| Crystal | Space group | Method | Zero point energy [meV/atom] |
|---|---|---|---|
| NaBeBO$_3$ | P2$_1$/c, monoclinic | ML-DFT (r2SCAN) | 106 |